1. K2Rb3Na4B3N6 (I4/mmm, no. 139): ML-r2SCAN (remark: without LO-TO splitting) ω_max(Γ) 1748 cm-1
2. Sc3OSe (Cmcm, no. 63): ML-HSE06 predicted Eg 0.0 eV